Estimated by a model fitted to DFT

Calculations on a single N atom replacing O immediately neighbouring the K-on-Ge substitution in alpha-quartz GeO2 (space group P3121) with estimated HSE06 (remark: shallow levels aren't counted) yield a location of ε(+2/+1) above the valence band edge of 1.72 eV.
Calculations on the nearest-neighbour configuration of Ta on the Mo sublattice and the Al_Mo substitutional defect in 2H-MoS2 with surrogate HSE06 (remark: shallow levels aren't counted) yield a -2/-3 ionization level above the VBM of 0.94 eV.
With ML-HSE06, we obtain for a single C atom replacing N and interstitial Co side by side in wurtzite AlN (remark: shallow levels aren't counted) an energy of the +2/+1 transition above the valence band top of 1.55 eV.
With ML-estimated HSE06, we obtain for the O interstitial as a nearest neighbour of N at an interstitial site in α-quartz SiO2 (remark: shallow levels aren't counted) a transition level above valence band (0/-1) of 4.05 eV.
Calculations on the first-neighbour pair formed by Ca substituting for In and Ba at a site normally held by Ga in InGaZnO4 (space group P2/m) (an ordered alloy) with ML-predicted HSE06 (remark: shallow levels aren't counted) yield a location of ε(+1/0) above the valence band edge of 0.35 eV.
Calculations on the La_B-Ni_B complex in zinc-blende BAs with ML-predicted HSE06 (remark: shallow levels aren't counted) yield a +1/0 thermodynamic level (from VBM) of 0.28 eV.
Calculations on the In_Al-F_i pair in zinc-blende AlAs (space group F-43m) with ML-predicted HSE06 (remark: shallow levels aren't counted) yield a ε(+1/-1) − E_V of 0.52 eV.
Calculations on a nearest-neighbor pair of zirconium in place of one aluminum atom and substitutional tin on the aluminum sublattice in theta-Al2O3 (space group C2/m) with ML-HSE06 (remark: shallow levels aren't counted) yield a ε(0/-1) − E_V of 5.71 eV.
Calculations on Sn on Ge's site next to interstitial Co in zinc-blende SiGe (an ordered alloy) with surrogate HSE06 (remark: shallow levels aren't counted) yield a transition level for +1/0 relative to the VBM of 1.05 eV.
Calculations on the Be_Al-Fe_i complex in rhombohedral LaAlO3 with estimated HSE06 (remark: shallow levels aren't counted) yield a location of ε(0/-1) above the valence band edge of 4.26 eV.
With estimated HSE06, we obtain for the C-on-O substitution and a single Ta atom replacing La side by side in hexagonal La2O3 (remark: shallow levels aren't counted) a ε(+2/+1) referenced to the valence band edge of 2.98 eV.
Calculations on chlorine on the arsenic site paired with substitutional zinc on the gallium sublattice in zinc-blende GaAs (space group F-43m) with ML-estimated HSE06 (remark: shallow levels aren't counted) yield a ε(+1/-1) above the valence band maximum of 1.28 eV.
Calculations on the nearest-neighbour pair of Se at a site normally held by N and the O monovacancy in orthorhombic Si2N2O with ML-estimated HSE06 (remark: shallow levels aren't counted) yield a +1/0 level relative to the VBM of 4.54 eV.
Calculations on the nearest-neighbour configuration of As on the O sublattice and C occupying one O site in β-Ga2O3 with ML-predicted HSE06 (remark: shallow levels aren't counted) yield a ε(+5/+3) above the valence band maximum of 1.05 eV.
With ML-HSE06, we obtain for the Ba_Hf-La_Hf pair in monoclinic HfO2 (space group P21/c) (remark: shallow levels aren't counted) an energy of the +1/0 transition above the valence band top of 0.48 eV.
With surrogate HSE06, we obtain for a complex of substitutional Ga on the Ge sublattice and Zn replacing a Ge atom in diamond-cubic Ge (space group Fd-3m) (remark: shallow levels aren't counted) a ε(-2/-3) referenced to the valence band edge of 0.5 eV.
With ML-HSE06, we obtain for a nearest-neighbor pair of phosphorus replacing a tungsten atom and a niobium atom occupying a tungsten site in bulk 2H-WS2 (remark: shallow levels aren't counted) a -1/-2 charge-state transition energy above the VBM of 0.71 eV.
With surrogate HSE06, we obtain for substitutional In on the Ti site as a nearest neighbour of the Cl_O substitutional defect in tetragonal SrTiO3 (remark: shallow levels aren't counted) a +1/0 level relative to the VBM of 0.47 eV.
Calculations on a complex of the Na interstitial and Cd occupying one Cu site at nearest-neighbour separation in cuprite Cu2O with ML-predicted HSE06 (remark: shallow levels aren't counted) yield a transition level for +2/+1 relative to the VBM of 1 eV.
With ML-HSE06, we obtain for an extra Fe atom between lattice sites directly beside Na at a site normally held by Si in diamond cubic Si (space group Fd-3m) (remark: shallow levels aren't counted) a ε(0/-1) above the valence band maximum of 1.02 eV.
Calculations on the nearest-neighbour pair of substitutional F on the Sb site and Lu at a site normally held by Ga in zinc-blende GaSb with surrogate HSE06 (remark: shallow levels aren't counted) yield a location of ε(+1/0) above the valence band edge of 0.21 eV.
Calculations on a Mg_Ga substitution paired with an extra, interstitial chlorine atom in zinc-blende GaP with ML-estimated HSE06 (remark: shallow levels aren't counted) yield a location of ε(0/-1) above the valence band edge of 1.52 eV.
With ML-estimated HSE06, we obtain for a H interstitial beside C replacing a Zr atom in monoclinic ZrO2 (remark: shallow levels aren't counted) a position of the +3/+2 level above the VBM of 0.35 eV.
With estimated HSE06, we obtain for Ta substituting for Zr directly beside one W atom in place of a host Zr atom in Hf0.5Zr0.5O2 in hafnia's polar orthorhombic form, with Hf and Zr in alternate (001) planes (remark: shallow levels aren't counted) a thermodynamic charge transition level (0/-1) from the valence band of 4.71 eV.